Note: every value here is a machine-learned estimate of the named method's result; none was calculated or measured. Some random noise has been added.

What does ML-predicted HSE give for the binding energy (positive if they attract) (between neutral defects) of the (Moᵢ–Ruᵢ) defect complex in fluorite CaF₂? 1.30 eV.
Note that the ML-predicted HSE Eb for neutral defects (isolated defects minus complex) for Br on S's site next to Hf on Zn's site in zinc-blende ZnS (F-43m) is -0.17 eV.
For a system consisting of a single iron interstitial at the interface that Si(111) forms with Pt2Ge (remark: an idealized interface), the ML-predicted r²SCAN dopant segregation energy (positive if the dopant prefers the semiconductor interior to every interface site) is -1.82 eV.
If ML-predicted HSE is used for a complex of one vacancy and three Be and one B on adjoining lattice sites in diamond cubic Si, the resulting total binding energy (neutral cluster relative to all its separate neutral parts, positive if bound) is 5.0 eV.
Modelling a vacancy of Sn next to Cl on O's site in alpha-SnO (P4/nmm) with ML-predicted HSE, one finds that the binding energy (positive if they attract) (between neutral defects) is 1.9 eV.
The ML-predicted r2SCAN+rVV10 prediction for the work of separation of a film of Au(111) on Si-terminated La2SiO5(010) with 1.0e15 atoms/cm² of chlorine at the interface (remark: this method failed a lab check: a work of adhesion's change between two substrates) is 0.8 J m⁻².
Q: What is the ML-predicted HSE binding energy of the complex (neutral pair from neutral constituents, energy released on pairing) for the complex formed by an interstitial vanadium atom and an interstitial Fe atom in BN (F4̄3m, cubic)? A: about 3.14 eV.
The table lists the ML-predicted r²SCAN relaxed separation work for Rh(001) on corundum-structured Al2O3(0001) with carbon at a coverage of 0.40 ML between them (remark: not checked against measurements) as 0.8 J m⁻².
Our ML-predicted r²SCAN estimate of the bulk-to-interface segregation energy for a single aluminum interstitial located at the Si(110)/HfMo2 boundary (remark: an idealized interface) is -3.34 eV.
For the interstitial detachment energy (cost of moving the added interstitial far from the cluster, all species neutral) of interstitial iron added to a vacancy with two Zn on neighbouring lattice sites in diamond-cubic Ge (Fd-3m), ML-predicted HSE yields about 2.0 eV.
With ML-predicted r2SCAN+rVV10, the work of adhesion (energy per area to part the interface into relaxed surfaces, leaving the impurity where the energy is lower) for a film of W(110) on Pd2Si(0001) with oxygen impurities at 1.1e15 cm⁻² at the interface (remark: this method has passed no lab check, and failed one on pairs that react) is about 1.24 J m⁻².
